Compound  Symmetry  Method  Formation energy from the elements [eV per atom]
monoclinic Cs2GaTe4Pd  C2/m  ML-r2SCAN+rVV10  -0.7